Machine-learning estimates, not calculations

formula  space group  case  functional  remark  result
beta-Ga2O3  C2/m  nearest-neighbour configuration of the Ba-on-Ga substitution and substitutional I on the O site  estimated HSE06  -  binding energy (positive if they attract) (Fermi level at mid-gap) 0.79 eV
alpha-Al2O3  -  Zn on the Al site beside Si on the O site  ML-predicted HSE06  -  binding energy (positive if they attract) (Si_O(+6) + Zn_Al(-1) → Si_O–Zn_Al(+5)) 3.53 eV
4H-SiC  -  extra, interstitial C atom next to a Cu interstitial  ML-estimated HSE06  -  binding energy for C_i(-1) + Cu_i(0) → C_i–Cu_i(-1) 2.56 eV
polar orthorhombic HfO2  -  -5 state of Hf-site B with an adjacent Hf vacancy  estimated r2SCAN  -  migration energy 1.94 eV
zinc-blende InP  -  1NN complex of the As_In substitutional defect with the Sn_In substitutional defect  ML-estimated HSE06  -  binding energy with pair and constituents neutral 0.14 eV
monoclinic ZrO2  P21/c  P on the O site paired with a Cr atom at an interstitial site  ML-HSE06  shallow levels aren't counted  thermodynamic +2/+1 level above the valence band 2.24 eV
silicon  -  single N interstitial directly beside Ag substituting for Si  surrogate HSE06  -  energy gain upon Ag_Si(-1) + N_i(0) → Ag_Si–N_i(-1) 1.47 eV
wurtzite ZnO  -  nearest-neighbour configuration of the Be interstitial and the O vacancy  ML-estimated HSE06  shallow levels aren't counted  +4/+2 level relative to the VBM 0.69 eV